These calculated values have been blurred a little, so none is exact

Within approximate HSE06, the Ta_Zr substitutional defect paired with the Ge_Zr substitutional defect at nearest-neighbour distance in monoclinic ZrO2 is found to have a transition level below conduction band (+2/+1) of 4.68 eV.